Machine-learning estimates, not calculations

Calculations on hexagonal V2AlC(0001) grown on rhombohedral Sb2Te3(0001) with ML-predicted r²SCAN+rVV10 (remark: this method failed a lab check: work of separation) yield an interfacial work of separation of 2.1 J m-2. Calculations on cubic SrPd2(100) grown on L10 MnPt(001) with ML-predicted r²SCAN+rVV10 yield an interfacial work of separation of 3.13 J m-2. With ML-predicted r²SCAN+rVV10, we obtain for the Tl(0001)–SiC(10−10) (4H structure) interface (remark: this method failed its lab check) an interfacial work of separation of 1.56 J m-2. Calculations on P42/mnm IrO2(110) on P63/mmc Cd(0001) with ML-predicted r²SCAN+rVV10 yield an interfacial work of separation of 1.7 J m-2. Calculations on cubic AcH2(110) grown on tetragonal Cu2S(101) with ML-predicted r²SCAN+rVV10 (remark: this method failed a lab check: work of separation) yield an interfacial work of separation of 1.91 J m-2. With ML-predicted r²SCAN+rVV10, we obtain for hexagonal Hf(0001) grown on monoclinic CuAl(11-2) an interfacial work of separation of 3.56 J m-2. With ML-predicted r²SCAN+rVV10, we obtain for hexagonal NbAu2(10-10) grown on orthorhombic Nb5B6(010) an interfacial work of separation of 4.57 J m-2. With ML-predicted r²SCAN+rVV10, we obtain for hexagonal Pt2Si3(10-10) grown on tetragonal Nb3B2(100) an interfacial work of separation of 3.54 J m-2.